Formula & Symmetry & Functional & Transverse sound velocity [km s⁻¹] \\
\hline
La2Pd3PtB4 & P-4m2 & ML-r2SCAN meta-GGA & 2.38 \\
Br5IrS4 & I4/m & ML-r²SCAN+rVV10 & 1.40 \\